Estimates from a network trained on simulations for possibly hypothetical materials (not first-principles results):

ML-r2SCAN run on amorphous Si13.3Ta12Al7.2O67.5 (remark: a learned potential made the glass) finished: predicted Eg (with band tails) = 3.76 eV
ML-r2SCAN run on Ca3Mg2Al (P4/mmm), (100) surface finished: work function = 3.09 eV